Output of a DFT surrogate for possibly hypothetical materials (not first-principles results)

Compound, Symmetry, Theory, m_h* [m₀]
C4 K3 N4 O2 Tc1, P-1, ML-r2SCAN meta-GGA, 27.5
Ca1 Ga2 O8 Si2, P-1, ML-r2SCAN meta-GGA, 9.2
kukharenkoite-(La) (Ba2La(CO3)3F), -, ML-r2SCAN meta-GGA, 3.7
Br6 Cl21 I4 Se1 Ti12, P3m1, ML-r²SCAN+U+rVV10, 9.1